Estimated by a model fitted to DFT

compound	case	theory	remark	donor level (+1/0) above E_v [eV]
4H-carborundum	B_{C}–O_{Si}	ML-estimated HSE06	shallow levels aren't counted	1.4